Machine-learning estimates for materials that may not exist (not simulated directly)

Calculations on YZr3Tc6Pt3Au9 [P4/mmm] with ML-DFT (r2SCAN) yield an atomic volume of 17.1 A^3/atom. Calculations on Ba3Tm2Mg4Zr2 [Immm] with ML-DFT (r2SCAN) yield an atomisation energy per atom of 2.92 eV per atom. Calculations on Sr4La2Mn2ZnRu9 [Fmmm] with ML-DFT (r2SCAN) yield a width of the hyperbolic region of 0.000 eV. With ML-DFT (r2SCAN), we obtain for TbPdGe [Pnma] a maximum plasma energy ħω_p of 4.33 eV. With ML-r2SCAN+rVV10 with HSE06 band edges, we obtain for As(Se) in Ge4Se9 [Pca21] (in the growth that favours it most) (remark: further charges may be stable) a formation energy at the VBM for charge state +2 of 1.05 eV. Calculations on Sb2S3 [P21/c] with ML-r2SCAN+rVV10 yield an electron density-of-states effective mass of 1.50 m_0. Calculations on C8H16N4O2 [P21/c] (at 300 K) with ML-DFT (r2SCAN) yield a four-phonon share of heat-carrying phonon scattering in per cent of 21.3. With ML-r2SCAN+U+rVV10 shifted to the HSE06 gap, we obtain for Si8H18N2O12Se2Al2 [P-1] a limiting efficiency of a 0.5-micrometre-thick solar cell based on the direct absorption spectrum of 0.0 %. With ML-DFT (r2SCAN), we obtain for Ca3Mg3Te2O12 [Ia-3d] an IR intensity of the most intense mode of 2648 km/mol. Calculations on Pd4Sr3S2 [C2/m] with ML-DFT (r2SCAN) yield an interband ε_2 at 1 eV of 9.5. Calculations on Ti12ON2 [P312] with ML-DFT (r2SCAN) yield a lowest plasma frequency ω_p of 1.24 eV. With ML-r2SCAN+rVV10, we obtain for (BrF2)(PF6) [C2/c] an electron density-of-states effective mass of 7.6 m_0. Calculations on Bi2SrNiO6 [R-3] with ML-r2SCAN shifted to the HSE06 gap yield an ordinary index n_o at 589 nm (E ⊥ c) of 2.65. With ML-DFT (r2SCAN), we obtain for Mn7GeO2 [P4/mmm] a current spin polarization of 0 %. With ML-DFT (r2SCAN), we obtain for Ru7Bi [Fm-3m] an intensity reflection coefficient at 450 nm of 68.2 %. With ML-r2SCAN+rVV10, we obtain for Li2SrMgI6 [P-3m1] a predicted E_g (direct) of 4.04 eV.